Properties predicted by machine learning for possibly hypothetical materials.

β-(InₓGa₁₋ₓ)₂O₃ (x = 0.125)/β-(AlₓGa₁₋ₓ)₂O₃ (x = 0.625) heterostructure (substrate: β-AlGaO₃(2̄01)) by an ML model of a dielectric-dependent hybrid + SOC (remark: this method failed a lab check) → conduction band offset Ec(β-Al₁.₂₅Ga₀.₇₅O₃) − Ec(β-In₀.₂₅Ga₁.₇₅O₃) 1.20 eV
AuAl₂–Ga₂AsP (110) interface by ML-r²SCAN with HSE06 band edges (remark: this method failed a lab check) → φBn 1.19 eV